Task: estimate the ML-r2SCAN, quasi-harmonic to first order result for Ac$_{3}$La$_{3}$Th$_{3}$Ta$_{2}$Si$_{3}$O$_{26}$ [P2$_{1}$/c].
Answer: mean linear thermal expansion at 300 K by r2SCAN 7.4 10⁻⁶/K

Task: estimate the ML-r2SCAN+rVV10 result for HgGa$_{2}$Te$_{2}$ [R$\bar{3}$m].
Answer: predicted band gap 0.68 eV

Q: What does ML-DFT-r2SCAN give for ErPdGa [Pnma]?
A: The formation energy is -0.97 eV/atom.

Task: estimate the ML-r2SCAN+rVV10 with HSE06 band edges result for the Ir(111)/1L-Bi$_{2}$Te$_{3}$ junction (remark: this method failed a lab check).
Answer: electron barrier -0.59 eV

Task: estimate the ML-r2SCAN+rVV10 result for amorphous Si46Al32B22 oxynitride with 19% N (remark: a learned potential made the glass).
Answer: formation energy -2.52 eV/atom

Q: What does ML-DFT-r2SCAN give for CaB$_{4}$Se$_{7}$ [P1] (remark: without LO-TO splitting)?
A: The highest zone-center phonon is 701 cm-1.

Task: estimate the ML-DFT-r2SCAN result for Gd2Sc4WN8 [P-1].
Answer: formation energy -1.71 eV/atom

Q: What does ML-DFT-r2SCAN give for a-Fe–Zr–B (71 at.% Fe, 9 at.% Zr and 20 at.% B) (remark: a learned potential made the glass)?
A: The density is 7.24 g/cm³.